# Neural-network predictions for possibly hypothetical materials

Compound & Theory & Remark & Result \\
\hline
1L-BiOBr supported on MoSi$_2$(110) & ML-r2SCAN+rVV10 with HSE06 band edges & this method failed a lab check & electron barrier -0.59 eV \\
Fm-3m GeTe(100) on I41/a SrZnF4(001) & ML-r2SCAN+rVV10 with HSE06 band edges & - & valence offset (film less substrate) 5.89 eV \\